Surrogate-model predictions

theta-Al2O3, C at an interstitial site and C substituting for O on neighbouring sites by ML-estimated HSE06 → binding energy of the +4 complex 1.54 eV
polar orthorhombic HfO2, Be_i interstitial paired with a Mn atom at an interstitial site by surrogate HSE06 → charge-neutral pair binding energy 0.55 eV
4H-SiC, Sn-on-C substitution immediately neighbouring an interstitial N atom by ML-HSE06 (remark: shallow levels aren't counted) → 0/-1 thermodynamic level below the CBM 1.19 eV